README: all listed values are machine-learned estimates of what the stated method would give and should not be cited as calculations or measurements. Some random noise has been added.

ML-estimated HSE06 hybrid DFT | the Sn_Si–Sn_Si pair in diamond cubic Si (Fd-3m) | association energy for neutral defects (energy cost of separating the pair) | -0.1 eV
In the case of an extra F atom between lattice sites attached to a dopant-vacancy complex of composition Sb2V in diamond cubic silicon, the interstitial binding energy (relative to the existing neutral cluster and a distant neutral interstitial, positive if bound) from ML-estimated HSE06 hybrid DFT is 2.5 eV.
For the interstitial-to-cluster binding energy of the S3V cluster in Si with the Nb_i defect attached (remark: all defects neutral), ML-estimated HSE06 hybrid DFT yields about 1.6 eV.
With exchange and correlation described by ML-estimated HSE06 hybrid DFT, the binding energy of the complex (positive if bound) for neutral pair from neutral constituents for zinc at a substitutional site paired with hydrogen in an interstitial position in Ge is about 1.54 eV.
The binding energy (positive if they attract) (between neutral defects) that ML-estimated HSE06 hybrid DFT assigns to the (Hf_Ge–In_Ge) defect complex in diamond-cubic germanium (No. 227) is about -0.01 eV.
In ML-estimated HSE06 hybrid DFT, the Eb (neutral pair from neutral constituents, isolated defects minus complex) associated with a S_Ge-Ptᵢ pair in diamond-cubic Ge (Fd-3m) is about 1.5 eV.
For the Fe interstitial adjacent to the Ru interstitial in diamond-cubic germanium, the association energy (neutral pair from neutral constituents, positive means attraction) at the ML-estimated HSE06 hybrid DFT level of theory is about 1.88 eV.
With the ML-estimated HSE06 hybrid DFT functional, the interstitial trapping energy (energy before capture minus energy after, neutral charge states throughout) for interstitial Cr added to the dopant-decorated vacancy In2V in diamond cubic Si (Fd-3m) works out to 2.1 eV.
Turning to an interstitial Cr atom added to a vacancy whose nearest neighbours include three As in α-Ge, the ML-estimated HSE06 hybrid DFT capture energy (drop in energy on adding one neutral interstitial to the neutral cluster) amounts to about 2.72 eV.
Next is Zn at an interstitial site complexed with Co at an interstitial site (Zn_i–Co_i) in diamond-cubic germanium, where ML-estimated HSE06 hybrid DFT puts the pair binding energy for neutral pair from neutral constituents (positive = bound) at 1.30 eV.
As for the complex formed when the W interstitial joins a vacancy whose nearest neighbours include one Bi in α-germanium, the interstitial detachment energy (cost of moving the added interstitial far from the cluster, all species neutral) with ML-estimated HSE06 hybrid DFT comes out at about 2.6 eV.
The binding energy Eb for neutral defects (isolated defects minus complex) that ML-estimated HSE06 hybrid DFT assigns to the In–B complex (InGe–BSi) in zinc-blende Si0.5Ge0.5 (an ordered alloy) is 0.4 eV.
For a Hf–N defect pair ($\mathrm{Hf_{i}}$–$\mathrm{N_{Ge}}$) in zinc-blende Si$_{0.5}$Ge$_{0.5}$ (ordered alloy phase), the binding energy of the complex (neutral pair from neutral constituents, > 0 is attractive) at the ML-estimated HSE06 hybrid DFT level of theory is 2.8 eV.
The incremental interstitial binding energy for a dopant-vacancy complex of composition B2V in diamond cubic silicon after capturing an interstitial B atom (remark: all defects neutral), according to ML-estimated HSE06 hybrid DFT, is 5.6 eV.
Within ML-estimated HSE06 hybrid DFT, the binding energy Eb (neutral defects, positive = bound) for W on Ge's site next to interstitial Cu in zinc-blende SiGe (F-43m, an ordered alloy) comes to about 2.2 eV.
At the ML-estimated HSE06 hybrid DFT level, the interstitial-to-cluster binding energy for the Ag interstitial added to the dopant-decorated vacancy N2V in diamond-cubic Ge (Fd-3m, #227) (remark: all defects neutral) is 3.59 eV.
